ML estimates for materials that may not exist (not first-principles results).

## TlPrP2Se6 in P21/c
ML-r2SCAN+rVV10 results
bulk modulus: 28.0 GPa

## Mn2InGa in Fm-3m
ML-r²SCAN results
bulk modulus: 79 GPa

## SrCa2Gd2Ga6Co17 in P42/n
ML-r²SCAN results
bulk modulus: 103 GPa

## Y2Fe2Ge2N in C2/m
ML-r²SCAN results
bulk modulus: 107 GPa

## intermetallic ErPdIn in C2
ML-r²SCAN results
bulk modulus: 95 GPa

## TaGa4P2 (tantalum gallium phosphide) in P42/mnm
ML-r²SCAN results
bulk modulus: 97 GPa

## Na3Ga3W2O12 in Ia-3d
ML-r²SCAN results
bulk modulus: 107 GPa

## intermetallic WMnCoNi in R-3
ML-r²SCAN results
bulk modulus: 215 GPa

## Au2GeTe2Se in Imm2
ML-r2SCAN+rVV10 results
bulk modulus: 55 GPa

## Sr3Pt2Zn2Sb4 in P-3m1
ML-r2SCAN+rVV10 results
bulk modulus: 61 GPa

## YRuPdSi2 in I-4m2
ML-r²SCAN results
bulk modulus: 158 GPa

## Ni6Sn7Si3Sc12 in Cmm2
ML-r2SCAN+rVV10 results
bulk modulus: 102 GPa